A fitted model's guesses for real and hypothetical materials.

- amorphous Ti73Y27 oxide: ML-r2SCAN (remark: a learned potential made the glass) static dielectric constant 27.4
- a-Ta0.74Al0.21Ti0.05O2.27: ML-r2SCAN (remark: a learned potential made the glass) static dielectric constant 15.6
- amorphous silicon zirconium oxynitride (Si0.77Zr0.23O0.27N1.153): ML-r2SCAN (remark: a learned potential made the glass) static dielectric constant 11.9
- amorphous zirconium lanthanum oxynitride (Zr0.79La0.21O1.355N0.36): ML-r2SCAN (remark: a learned potential made the glass) static dielectric constant 26.5
- amorphous Ni95Y5 oxynitride with 23% N: ML-r2SCAN (remark: a learned potential made the glass) static dielectric constant 14.4
- glassy Al–Hf–P–O (18.9 at.% Al, 11.8 at.% Hf, 5 at.% P and 64.3 at.% O): ML-r2SCAN (remark: a learned potential made the glass) static dielectric constant 10.4
- amorphous Si93Ba7 oxynitride with 66% N: ML-r2SCAN (remark: a learned potential made the glass) static dielectric constant 7.9
- a-SiNH (atomic ratio Si:N:H = 28:28:44, mass density 2.031 g cm⁻³): ML-r2SCAN (remark: a learned potential made the glass) static dielectric constant 5.40
- a-Si0.85Ga0.15Ox: ML-r2SCAN (remark: a learned potential made the glass) static dielectric constant 4.34
- amorphous P84Ca16 oxynitride with 5% N: ML-r2SCAN (remark: a learned potential made the glass) static dielectric constant 5.73
- amorphous hafnium yttrium lead oxynitride (Hf0.45Y0.42Pb0.13O0.745N0.61): ML-r2SCAN (remark: a learned potential made the glass) static dielectric constant 23.1
- glassy La–Hf–O–N (38.6 at.% La, 2 at.% Hf, 54 at.% O and 5.3 at.% N): ML-r2SCAN (remark: a learned potential made the glass) static dielectric constant 27.0